Estimates for ideal, clean interfaces

ML-r2SCAN+rVV10 run on Pnma Pt3Ge2(001) on Pnma CuSbS2(001) (remark: this method failed a lab check: work of separation) finished: work of separation = 0.8 J/m2
ML-r2SCAN+rVV10 run on P4/nmm AgLaOS(102) on Pnnm CaCl2(010) finished: work of separation = 0.7 J/m2
ML-r2SCAN+rVV10 run on Pm-3m ZrRh3(100) on P42/n Zr3Ge(100) finished: work of separation = 4.9 J/m2
ML-r2SCAN+rVV10 run on L12 HfIr₃ (110) on fcc Ag (110) finished: work of separation = 3.7 J/m2
ML-r2SCAN+rVV10 run on cubic HfO₂ (110) on sillenite Bi₁₂SiO₂₀ (110) finished: work of separation = 1.6 J/m2
ML-r2SCAN+rVV10 run on Bi (0001) on top of fluorite-type CaF₂ (110) (remark: this method failed a lab check: a work of adhesion's change between two substrates) finished: work of separation = 0.2 J/m2
ML-r2SCAN+rVV10 run on CaCu5-type YCo₅ (101̄0) on rock-salt TbAs (100) finished: work of separation = 2.5 J/m2
ML-r2SCAN+rVV10 run on cubic ScB₁₂ (100) on cubic ScSe (100) finished: work of separation = 2 J/m2
ML-r2SCAN+rVV10 run on rhombohedral Sb (011̄5) on tetragonal KInTe₂ (100) (remark: this method failed a lab check: work of separation) finished: work of separation = 0.2 J/m2
ML-r2SCAN+rVV10 run on tetragonal MoSi₂ (110) on fluorite-type NiSi₂ (111) finished: work of separation = 2.4 J/m2
ML-r2SCAN+rVV10 run on Ag (001) on top of C49-type HfSi₂ (111) (remark: this method has passed no lab check, and failed one on pairs that react) finished: work of separation = 2 J/m2
ML-r2SCAN+rVV10 run on rhombohedral PtTe (0001) on tetragonal TlInSe₂ (100) (remark: this method failed a lab check: work of separation) finished: work of separation = 0.3 J/m2